Neural-network predictions for materials that may not exist (not first-principles results):

Formula & Symmetry & Theory & Plasma energy [eV] \\
\hline
V$_{3}$Cu$_{8}$Sn$_{6}$As$_{5}$Se$_{12}$ & Amm2 & ML-r²SCAN+rVV10 & 1.39 \\
LaMg$_{2}$Zn$_{4}$ & P4$_{2}$/mnm & ML-r2SCAN & 3.94 \\